Machine-learning estimates, not calculations

| Formula | Method | Remark | W_sep [J/m2] |
|---|---|---|---|
| film of P4₂/mnm GeO₂(100) on P4/nmm BaZrN₂(001) | ML-estimated r²SCAN+rVV10 | - | 0.96 |
| film of Pm3̄n Nb₃Ge(110) on I4/mmm VNi₃(001) | ML-estimated r²SCAN+rVV10 | - | 4.49 |
| film of P6₃/mmc Ru(0001) on P3̄m1 AgScSe₂(101̄0) | ML-estimated r²SCAN+rVV10 | this method failed a lab check: work of separation | 2.07 |
| film of P4/mmm MnPd(110) on I4̄2d CuInSe₂(110) | ML-estimated r²SCAN+rVV10 | this method failed a lab check: work of separation | 1.62 |